# A fitted model's guesses for real and hypothetical materials (not calculations)

a-Ti0.9Ga0.1O1.42N0.35 on top of Si | ML-r²SCAN with hybrid band edges (remark: a learned potential made the glass; this method failed a lab check) | conduction band offset Ec(Ti0.9Ga0.1O1.42N0.35) − Ec(Si): -0.10 eV
a-Nd2Ti2O7 on top of WS2 monolayer | ML-r²SCAN with hybrid band edges (remark: a learned potential made the glass; this method failed a lab check; 4f levels left out) | conduction band offset Ec(Nd2Ti2O7) − Ec(WS2): 2.10 eV
a-Hf0.8Y0.2O1.9 on top of MoTe2 monolayer | ML-r²SCAN with hybrid band edges (remark: a learned potential made the glass; this method failed a lab check) | conduction band offset Ec(Hf0.8Y0.2O1.9) − Ec(MoTe2): 2.01 eV
a-Si0.7Ge0.3O2 on top of InGaP2 | ML-r²SCAN with hybrid band edges (remark: a learned potential made the glass; this method failed a lab check) | conduction band offset Ec(Si0.7Ge0.3O2) − Ec(InGaP2): 2.76 eV
a-Ta0.9La0.1O2.4 on top of Ge | ML-r²SCAN with hybrid band edges (remark: a learned potential made the glass; this method failed a lab check) | conduction band offset Ec(Ta0.9La0.1O2.4) − Ec(Ge): 1.73 eV
amorphous Nb0.8Si0.2O2.4 on monolayer MoTe2 | ML-r²SCAN with hybrid band edges (remark: a learned potential made the glass; this method failed a lab check) | conduction band offset Ec(Nb0.8Si0.2O2.4) − Ec(MoTe2): -0.21 eV
a-HfSrO3 on top of 4H-SiC | ML-r²SCAN with hybrid band edges (remark: a learned potential made the glass; this method failed a lab check) | conduction band offset Ec(HfSrO3) − Ec(4H-SiC): 0.21 eV
a-Ga0.7La0.3O1.5 on top of 4H-SiC | ML-r²SCAN with hybrid band edges (remark: a learned potential made the glass; this method failed a lab check) | conduction band offset Ec(Ga0.7La0.3O1.5) − Ec(4H-SiC): -0.32 eV
a-Ga0.7Sm0.3O1.5 on top of WSe2 monolayer | ML-r²SCAN with hybrid band edges (remark: a learned potential made the glass; this method failed a lab check; 4f levels left out) | conduction band offset Ec(Ga0.7Sm0.3O1.5) − Ec(WSe2): 0.56 eV
a-Sc2Zr2O7 on top of 4H-SiC | ML-r²SCAN with hybrid band edges (remark: a learned potential made the glass; this method failed a lab check) | conduction band offset Ec(Sc2Zr2O7) − Ec(4H-SiC): 0.42 eV
a-Si0.8In0.2O1.9 on top of Ga2AsSb | ML-r²SCAN with hybrid band edges (remark: a learned potential made the glass; this method failed a lab check) | conduction band offset Ec(Si0.8In0.2O1.9) − Ec(Ga2AsSb): 2.27 eV
a-Nb0.7La0.3O2.2 on top of WS2 monolayer | ML-r²SCAN with hybrid band edges (remark: a learned potential made the glass; this method failed a lab check) | conduction band offset Ec(Nb0.7La0.3O2.2) − Ec(WS2): 0.83 eV
a-Sc0.7B0.3O0.91N0.39 on top of 4H-SiC | ML-r²SCAN with hybrid band edges (remark: a learned potential made the glass; this method failed a lab check) | conduction band offset Ec(Sc0.7B0.3O0.91N0.39) − Ec(4H-SiC): 0.64 eV
a-Al0.7Pr0.3O1.5 on top of AlGaAs2 | ML-r²SCAN with hybrid band edges (remark: a learned potential made the glass; this method failed a lab check; 4f levels left out) | conduction band offset Ec(Al0.7Pr0.3O1.5) − Ec(AlGaAs2): 1.47 eV
a-Si0.9Ni0.1O1.9 on top of Si3Ge | ML-r²SCAN with hybrid band edges (remark: a learned potential made the glass; this method failed a lab check) | conduction band offset Ec(Si0.9Ni0.1O1.9) − Ec(Si3Ge): 3.13 eV
amorphous Ge0.5Si0.5O1.22N0.52 on GaN | ML-r²SCAN with hybrid band edges (remark: a learned potential made the glass; this method failed a lab check) | conduction band offset Ec(Ge0.5Si0.5O1.22N0.52) − Ec(GaN): 1.84 eV
a-Dy0.7Sn0.3O1.65 on top of GaN | ML-r²SCAN with hybrid band edges (remark: a learned potential made the glass; this method failed a lab check; 4f levels left out) | conduction band offset Ec(Dy0.7Sn0.3O1.65) − Ec(GaN): 0.32 eV
amorphous Y0.9Al0.1O1.5 on monolayer MoS2 | ML-r²SCAN with hybrid band edges (remark: a learned potential made the glass; this method failed a lab check) | conduction band offset Ec(Y0.9Al0.1O1.5) − Ec(MoS2): 3.48 eV
a-In0.6Ti0.4O2.1 on top of GaN | ML-r²SCAN with hybrid band edges (remark: a learned potential made the glass; this method failed a lab check) | conduction band offset Ec(In0.6Ti0.4O2.1) − Ec(GaN): -0.02 eV
a-Ta0.6Ti0.4O2.3 on top of GaN | ML-r²SCAN with hybrid band edges (remark: a learned potential made the glass; this method failed a lab check) | conduction band offset Ec(Ta0.6Ti0.4O2.3) − Ec(GaN): 0.97 eV
a-In0.8Ti0.2O1.6 on top of WS2 monolayer | ML-r²SCAN with hybrid band edges (remark: a learned potential made the glass; this method failed a lab check) | conduction band offset Ec(In0.8Ti0.2O1.6) − Ec(WS2): -0.71 eV
amorphous Al0.6Pr0.4O1.5 on GaN | ML-r²SCAN with hybrid band edges (remark: a learned potential made the glass; this method failed a lab check; 4f levels left out) | conduction band offset Ec(Al0.6Pr0.4O1.5) − Ec(GaN): 2.07 eV
a-Sr0.7Zr0.3O1.3 on top of InGaAs2 | ML-r²SCAN with hybrid band edges (remark: a learned potential made the glass; this method failed a lab check) | conduction band offset Ec(Sr0.7Zr0.3O1.3) − Ec(InGaAs2): 2.38 eV
a-Ti0.9Dy0.1O1.95 on top of InAlAs2 | ML-r²SCAN with hybrid band edges (remark: a learned potential made the glass; this method failed a lab check; 4f levels left out) | conduction band offset Ec(Ti0.9Dy0.1O1.95) − Ec(InAlAs2): 0.46 eV
amorphous La0.7P0.3O1.8 on monolayer MoS2 | ML-r²SCAN with hybrid band edges (remark: a learned potential made the glass; this method failed a lab check) | conduction band offset Ec(La0.7P0.3O1.8) − Ec(MoS2): 3.83 eV
a-Zr0.9Sr0.1O1.63N0.18 on top of Ga2AsSb | ML-r²SCAN with hybrid band edges (remark: a learned potential made the glass; this method failed a lab check) | conduction band offset Ec(Zr0.9Sr0.1O1.63N0.18) − Ec(Ga2AsSb): 1.89 eV
a-ScO0.91N0.39 on top of Si3Ge | ML-r²SCAN with hybrid band edges (remark: a learned potential made the glass; this method failed a lab check) | conduction band offset Ec(Sc1O0.91N0.39) − Ec(Si3Ge): 1.32 eV
amorphous Ta0.6Y0.4O2.1 on InGaAs2 | ML-r²SCAN with hybrid band edges (remark: a learned potential made the glass; this method failed a lab check) | conduction band offset Ec(Ta0.6Y0.4O2.1) − Ec(InGaAs2): 2.42 eV
amorphous B0.9Sr0.1O1.45 on GaN | ML-r²SCAN with hybrid band edges (remark: a learned potential made the glass; this method failed a lab check) | conduction band offset Ec(B0.9Sr0.1O1.45) − Ec(GaN): 4.10 eV
a-Sr0.6B0.4O0.73Sb0.31 on top of GaN | ML-r²SCAN with hybrid band edges (remark: a learned potential made the glass; this method failed a lab check) | conduction band offset Ec(Sr0.6B0.4O0.73Sb0.31) − Ec(GaN): 1.37 eV
a-Si0.9Er0.1O1.19N0.51 on top of 4H-SiC | ML-r²SCAN with hybrid band edges (remark: a learned potential made the glass; this method failed a lab check; 4f levels left out) | conduction band offset Ec(Si0.9Er0.1O1.19N0.51) − Ec(4H-SiC): 2.27 eV
a-Ta0.7Al0.3O2.2 on top of Ge7Sn | ML-r²SCAN with hybrid band edges (remark: a learned potential made the glass; this method failed a lab check) | conduction band offset Ec(Ta0.7Al0.3O2.2) − Ec(Ge7Sn): 2.28 eV